Estimated by a model fitted to DFT

Calculations on Cr3C(001)/CrB(111) with ML-r2SCAN+rVV10 yield a work of separation of 6.2 J/m².
Calculations on Mo(110)/CoAl(111) with ML-r2SCAN+rVV10 yield a work of separation of 4.97 J/m².
With ML-r2SCAN+rVV10, we obtain for Cu2ZnSiTe4(001)/Sr3As4(110) a work of separation of 0.78 J/m².
With ML-r2SCAN+rVV10, we obtain for an Ag(111)/TiC(110) stack (remark: this method has passed no lab check, and failed one on pairs that react) a work of separation of 2.46 J/m².